Compound  Functional  Remark  Elastic modulus [GPa]
amorphous La20S51Te29  ML-r2SCAN+rVV10  a learned potential made the glass  29.4
amorphous 55.6SiO2-30ZrO2-11.1Al2O3-3.3WO3 (mol%)  ML-r2SCAN+rVV10  a learned potential made the glass  81
amorphous La43Te39Ti18 oxide  ML-r2SCAN+rVV10  a learned potential made the glass  59
amorphous Ge25Te61S14  ML-r2SCAN+rVV10  a learned potential made the glass  19.8
amorphous Si59H41 (ρ = 1.868 g/cm³)  ML-r2SCAN+rVV10  a learned potential made the glass  56
amorphous 29In2O3-42.6ZnO-28.4WO3 (mol%)  ML-r2SCAN+rVV10  a learned potential made the glass  84
amorphous As21Te79  ML-r2SCAN+rVV10  a learned potential made the glass  18.8
amorphous C63H15P22 (ρ = 2.076 g/cm³)  ML-r2SCAN+rVV10  a learned potential made the glass  145
amorphous Al60B40 oxynitride with 27% N  ML-r2SCAN+rVV10  a learned potential made the glass  138
amorphous Ge28Te61Se11  ML-r2SCAN+rVV10  a learned potential made the glass  19.9
amorphous Si0.57B0.27W0.16O1.233N0.528  ML-r2SCAN+rVV10  a learned potential made the glass  88
amorphous Ag10Sn9Se81  ML-r2SCAN+rVV10  a learned potential made the glass  19.7
amorphous 33.6La2O3-63HfO2-3.4Nb2O5 (mol%)  ML-r2SCAN+rVV10  a learned potential made the glass  102
amorphous 51.1SnO2-13.6Ga2O3-20.5ZnO-14.8ZrO2 (mol%)  ML-r2SCAN+rVV10  a learned potential made the glass  124
amorphous Zn53Sr47 oxide  ML-r2SCAN+rVV10  a learned potential made the glass  63
amorphous Nb15Te85  ML-r2SCAN+rVV10  a learned potential made the glass  21.6
amorphous Ge46Si18S36  ML-r2SCAN+rVV10  a learned potential made the glass  49.7
amorphous Sn42N40H18 (ρ = 2.553 g/cm³)  ML-r2SCAN+rVV10  a learned potential made the glass  112
amorphous 43.9Nb2O5-40.3ZrO2-15.8SiO2 (mol%)  ML-r2SCAN+rVV10  a learned potential made the glass  81
amorphous Ge18As16Te48Se18  ML-r2SCAN+rVV10  a learned potential made the glass  18.6
amorphous Zr33Y23Au33N11  ML-r²SCAN  a learned potential made the glass; the modulus is about 15% above a fully relaxed glass's  76
amorphous Mg69Co15Al16  ML-r²SCAN  a learned potential made the glass; the modulus is about 15% above a fully relaxed glass's  55
amorphous 62.9SnO2-24.7HfO2-12.4Ga2O3 (mol%)  ML-r2SCAN+rVV10  a learned potential made the glass  134
amorphous Al0.47Zr0.27Ba0.26O1.229N0.184  ML-r2SCAN+rVV10  a learned potential made the glass  88